Neural-network predictions for real and hypothetical materials

According to ML-DFT (r2SCAN), NaZnPO4 (#4) has a largest thickness coupling k2 of 1.45 %.
At the ML-DFT (r2SCAN) level, ZnHgS2 (Pna21) shows a largest thickness coupling k2 of 1.41 %.
According to ML-DFT (r2SCAN), NaGeBO4 (I-4) has a largest thickness coupling k2 of 2.71 %.
According to ML-DFT (r2SCAN), Mg2LaSbO6 (#146) has a largest thickness coupling k2 of 1.69 %.
At the ML-PBEsol+U level, vanadium molybdenum selenide (VMo3Se8) (#187) shows a largest thickness coupling k2 of 0.12 %.
According to ML-r2SCAN+rVV10 and r2SCAN, SnH5C2PS3 (Cc) has a largest thickness coupling k2 of 4.33 %.
According to ML-DFT (r2SCAN), calcium holmium sulfide (Ca3Ho4S9) (#155) has a largest thickness coupling k2 of 0.28 %.
At the ML-r2SCAN+rVV10 and r2SCAN level, NCl4YAsO4F (#9) shows a largest thickness coupling k2 of 1.09 %.
According to ML-DFT (r2SCAN), Zr2Ta5Ti3Fe5O30 (#1) has a largest thickness coupling k2 of 0.39 %.
According to ML-r2SCAN+U and HSE06, barium platinum lead oxide (BaPt2PbO6) (#146) has a largest thickness coupling k2 of 6.83 %.
According to ML-DFT (r2SCAN), Ca3ZnH7N7O25 (#161) has a largest thickness coupling k2 of 0.99 %.
At the ML-r2SCAN+rVV10 and r2SCAN level, MgAlSbSe (#160) shows a largest thickness coupling k2 of 0.43 %.